Predictions of a model fitted to DFT for known or invented materials (not first-principles results)

ML-HSE06 on a learned potential's paths gives Ag vacancy migration in Ag3PS4 (space group No. 8) (ion charge: 1, path: the easiest) a migration barrier of 0.3 eV.
ML-HSE06 + SOC gives an In0.5Ga0.5As/In0.25Al0.75As heterostructure, coherently strained to (001)-oriented In0.3125Al0.6875Sb (remark: this method failed a lab check) a hole barrier from the first layer into the second of 0.3 eV.
ML-r2SCAN with HSE06 band edges predicts that a film of VH2 on GaN(0001) (remark: this method failed a lab check) has an electron barrier of 0.7 eV.
ML-DFT-r2SCAN predicts that Ge51As17Te32 glass (at.%) (remark: a learned potential made the glass) has a static dielectric constant of 27.
ML-r2SCAN with HSE06's shift gives (Nb2O5)0.587(CaO)0.413 glass (remark: a learned potential made the glass; this method failed a lab check) an estimated Tauc gap of 4.4 eV.
ML-DFT-r2SCAN predicts that LiBeGaAs2 (space group P-4m2) (at 300 K) has an isotopically pure lattice thermal conductivity of 13 W/(m K).
ML-DFT-r2SCAN gives MgGa4P4S (space group No. 160) an electronic permittivity of 7.9.
ML-r2SCAN with HSE06 band edges predicts that a film of NbB on O-terminated diamond(001) (remark: this method failed a lab check) has an electron barrier of 3.5 eV.
ML-r2SCAN+rVV10 with HSE06 band edges gives Co(As) in As2Se3 (space group No. 62) (remark: further charges may be stable) a transition level above valence band (0/-1) of 0.6 eV.
ML-DFT-r2SCAN gives a film of RhPb2 on CdSe(0001) an interface energy of 0.3 J/m².
ML-r2SCAN, without spin-orbit coupling, over all directions predicts that Be4HfN4 (beryllium hafnium nitride) (space group No. 125) has an electron effective mass of 0.6 electron masses.
ML-DFT-r2SCAN gives Cu2WO2(AsO4)2 (space group No. 12) a hole mass of 8 m_e.
ML-r2SCAN with HSE06 band edges gives a film of V on Ga2AsSb(001) (remark: this method failed a lab check) an electron barrier of 0.2 eV.
ML-DFT-HSE06 predicts that a vanadium atom occupying a Bi lattice site in Bi2Mg4O9 (bismuth magnesium oxide) (space group No. 165) (remark: further charges may be stable) has a transition level above valence band (0/-1) of 2.6 eV.
ML-r2SCAN+rVV10 predicts that a B2 PrMg(100)/orthorhombic BaTiO3(100) junction, coincidence cell 2 (remark: this method failed a lab check) has a work of separation of 3.2 J/m².
ML-DFT-HSE06 predicts that (SiO2)0.969(Ga2O3)0.031 glass (remark: a learned potential made the glass) has an estimated gap with tail states of 6.2 eV.
ML-DFT-HSE06 predicts that ErFeF6 (erbium iron fluoride) (space group No. 225) has an electronic permittivity of 2.1.
ML-r2SCAN+rVV10 gives BaPdBr5 (space group Pm-3m) an estimated band gap of 0.0 eV.
ML-r2SCAN+rVV10 with HSE06 band edges gives orthorhombic TlI(010) grown on cubic GaAs(100) a valence offset (film less substrate) of -1.2 eV.
ML-r2SCAN+rVV10 with HSE06 band edges predicts that the Ta(110)/ML antimonene junction (remark: this method failed a lab check) has an electron barrier of 0.8 eV.
ML-r2SCAN+rVV10 gives Au(111) on Ti2N(101) (anti-rutile structure) (remark: this method failed a lab check) a work of separation of 3.1 J/m².
ML-r2SCAN+rVV10 with HSE06 band edges predicts that TiAl(101) on top of rutile-structured ZnF2(110) has an electron barrier of 1.2 eV.
ML-DFT-r2SCAN gives the (110) surface of SrNbVO6 (strontium niobium vanadium oxide) (space group No. 33) a surface energy of 0.8 J/m².
ML-HSE06 + SOC gives an In0.1875Al0.75Ga0.0625As0.9375P0.0625/In0.375Al0.625P heterostructure, coherently strained to (001)-oriented AlAs0.8125P0.1875 (remark: this method failed a lab check) an electron barrier from the first layer into the second of -0.1 eV.